Surrogate-model predictions for possibly hypothetical materials (not first-principles results):

With ML-r2SCAN+rVV10, we obtain for AlCrO4F (C2/m, monoclinic) a valence-band hole effective mass of 3.6 mₑ.